Calculated results with some random noise added

Formula  Space group  Case  Theory  Remark  Result
monoclinic HfO2  -  Ca on Hf's site next to Lu on Hf's site  approximate HSE06  the host may rearrange around Ca_Hf–Lu_Hf(0); the host may rearrange around Ca_Hf(0)  binding energy for all-neutral constituents 0.87 eV
InGaAs2  P-4m2  interstitial Cu diffusion, ordered zinc-blende, charge +1  approximate r2SCAN  The lowest form's or the saddle's largest moves, in the smaller cell and then in HSE06, add up to over 0.8 Å, so HSE06's value is less sure  rate-limiting migration barrier (within the (0 0 1) plane) 0.19 eV
h-BN  P63/mmc  substitutional B on the N site with Al at a site normally held by B as its nearest neighbour  approximate HSE06  -  binding energy for all-neutral constituents 1.56 eV
AlN  P63mc  interstitially diffusing In in the +3 charge state, wurtzite  approximate r2SCAN  r2SCAN's barrier changed by +0.38 eV from the smaller supercell to the larger, so it may not be converged in the cell's size; In r2SCAN a form with the displaced host atom further from the guest, or the host further rearranged, lies up to 0.3 eV below the lowest compact form  activation energy for migration (within the (0 0 1) plane) 2.38 eV
α-quartz SiO2  -  S on O's site next to interstitial Cu  approximate HSE06  -  energy gain upon S_O(0) + Cu_i(+1) → S_O–Cu_i(+1) 0.16 eV
β-Ga2O3  -  one Fe atom in place of a host Ga atom directly beside the S_O substitutional defect  approximate HSE06  Fe_Ga–S_O(+4) may not be converged; S_O(+4) may not be converged; the host may rearrange around S_O(+4)  binding energy of the pair in charge state +4 0.46 eV
4H-SiC  -  empty Si lattice site and Ti on the Si sublattice on neighbouring sites  approximate HSE06  Ti_Si–v_Si can rearrange into a lower defect; v_Si can rearrange into a lower defect  binding energy (positive if they attract) (Ti_Si(0) + v_Si(-2) → Ti_Si–v_Si(-2)) 0.59 eV
rutile GeO2  P42/mnm  Ga_Ge-Ga_Ge complex  approximate HSE06  -  energy of the 0/-1 transition below the conduction band bottom 3.16 eV
hexagonal GaN  -  C on Ga's site next to Si on Ga's site  approximate HSE06  -  binding energy (positive if they attract) (C_Ga(+1) + Si_Ga(+1) → C_Ga–Si_Ga(+2)) 0.32 eV
zircon, ZrSiO4  -  Al on Si's site next to F on O's site  approximate HSE06  -  transition level below conduction band (+1/0) 6.4 eV
bulk 2H-WS2  -  Re_W-V_S complex  approximate HSE06  -  ε(+1/0) measured down from the conduction band edge 1.18 eV
hexagonal La2O3  P-3m1  nearest-neighbor pair of strontium replacing a lanthanum atom and silicon in place of one lanthanum atom  approximate HSE06  -  energy gain upon Si_La(-1) + Sr_La(-1) → Si_La–Sr_La(-2) 0.62 eV
α-Al2O3  R-3c  Zr on the Al sublattice and Zr occupying one Al site side by side  approximate HSE06  -  defect-pair binding energy for Zr_Al(-1) + Zr_Al(-1) → Zr_Al–Zr_Al(-2) 1.79 eV
Si  -  +1 state of Cu_i, diamond-cubic  approximate HSE06  -  migration barrier (in all three dimensions) 0.09 eV
Hf0.5Zr0.5O2 in hafnia's polar orthorhombic form, with Hf and Zr in alternate (001) planes  -  substitutional Y on the Zr site paired with Y at a site normally held by Hf at nearest-neighbour distance  approximate HSE06  -  binding energy with pair and constituents neutral 0.62 eV
rock-salt MgO  -  -3 state of Na_Mg–V_Mg pair  approximate r2SCAN  The guest and the vacancy have formal charges of one sign, so they may repel, and be kept together only by the definition  migration barrier (in all three dimensions) 1.89 eV
HfSiO4  I41/amd  vacancy on the Hf sublattice paired with a single H interstitial at nearest-neighbour distance  approximate HSE06  the host may rearrange around v_Hf–H_i(+1)  association energy for v_Hf(0) + H_i(+1) → v_Hf–H_i(+1) 1.92 eV
monoclinic ZrO2  -  nearest-neighbor pair of a La atom occupying a Zr site and Ge substituting for Zr  approximate HSE06  -  energy lowering upon pairing, Ge_Zr(-2) + La_Zr(-1) → Ge_Zr–La_Zr(-3) -0.15 eV
SnO2  -  Br in interstitial configuration, q = +1, rutile  approximate r2SCAN  -  migration barrier (along [0 0 1]) 0.24 eV